- Li8Sn2Te2Se9 [P21/c]: ML-r2SCAN+rVV10 formation enthalpy -0.9 eV/atom
- Sr3SnGe3 [Cmcm]: ML-r²SCAN ωp 2.3 eV
- BaCa2As2 [P-3m1], absolute temperature 300 K: ML-r2SCAN+rVV10 lattice contribution to thermal conductivity in the isotopically pure limit 4 W/mK
- junction between Ba0.5Pb0.5HfO3 and Ba0.5Pb0.5ZrO3 on a (001) Sr0.5Pb0.5ZrO3 substrate: an ML model of a dielectric-dependent hybrid+SOC (remark: this method failed a lab check) valence band step from the second layer to the first layer -0.1 eV
- non-crystalline Si16.8Sc15.1Hf3.9O64.2: ML-r2SCAN+rVV10 (remark: a learned potential made the glass) elastic modulus 96 GPa
- Dy2Cd3 [Cmcm]: ML-r²SCAN (remark: 4f levels left out) predicted band gap 0.0 eV
- Cmcm ZrSi2(010) on Fm-3m Cu(100), fit 2: ML-r2SCAN+rVV10 (remark: this method failed a lab check) work per unit area to separate the interface into two free surfaces 3.4 J/m2
- amorphous SiO2/HfO2 stack with an oxide layer whose cations are 50% barium and 50% ytterbium: ML-r²SCAN (remark: a learned potential made the glass; this method failed a lab check; the HfO2 is largely crystalline) threshold voltage shift -0.92 V
- non-crystalline La13.8Al9.5Zr8.4Nb4.7O63.6: ML-r2SCAN+rVV10 (remark: a learned potential made the glass) density (d) 5.3 g cm⁻³
- junction between In0.375Ga0.625As and indium arsenide on a (001) GaP0.0625Sb0.9375 substrate: ML-HSE06+SOC (remark: this method failed a lab check) conduction band step from the first layer to the second layer -0.1 eV
- Li4CoCr3O8 [P2/m]: ML-r2SCAN+U compression modulus 142 GPa
- Al2In6Sn3RhO17 [P-1], neutral tin vacancy defect (VSn), Sn-rich chemical potentials: ML-r²SCAN E_f 0.6 eV
- Cs2TlAg3Bi2(10-17) [R-3m]: ML-r²SCAN ionization potential 3.3 eV
- Pt2VO6 [P2/m]: ML-r²SCAN effective mass of holes 2.9 m_e
- amorphous Ca92La8 oxide: ML-r2SCAN+rVV10 (remark: a learned potential made the glass) density (d) 3.2 g cm⁻³
- ordered In0.8Ga0.2P [C2]: ML-HSE06 predicted band gap 1.6 eV
- crystalline Ti3AlC4 gate electrode on amorphous hafnium silicate: ML-r²SCAN (remark: a learned potential made the glass; this method failed a lab check) effective gate work function φm,eff 3.9 eV
- Zr3Al3Fe5Sb2 [I-43m]: ML-r²SCAN predicted band gap 0.0 eV
- Cs2VOF5 [I4mm]: ML-r²SCAN predicted band gap 3.3 eV
- Cd0.9375Mg0.0625S0.5Te0.5/Zn0.875Cd0.125S0.125Te0.875 on GaSb(001): ML-HSE06+SOC (remark: this method failed a lab check) valence band step from the second layer to the first layer -0.4 eV
- SrAsTe [Pnma]: ML-r2SCAN+rVV10 average electron effective mass 0.4 m_e
- CaBiF5 [C2/c]: ML-r2SCAN+U effective mass of holes 2.1 m_e
- Rb3NaW2O8 [P-3m1], Na migration by the vacancy mechanism, charge: 3, path: the easiest: ML-r2SCAN on a learned potential's paths activation energy for migration 1.0 eV
- Ca2Ta2O7(10-1) [P21], from the bulk band edges: ML-HSE06 ionization potential 7.5 eV